Estimates, from a fitted model

Columns: ML-estimated highest phonon frequency [cm⁻¹]; ML-estimated Debye θ [K]
Hf0.01Zr0.99SiO4: 1005 720
rubidium cadmium phosphide (Rb4CdP2): 340 150
Sm2MgSnO6: 672 470
Ca4InAs4: 267 280
CsNaPdC2: 1862 200
ORu4P2 (space group P42/mnm): 600 370
Sr2Fe0.04Ni0.96TeO6: 756 390
Rb2NaSc0.97Sn0.03F6: 512 350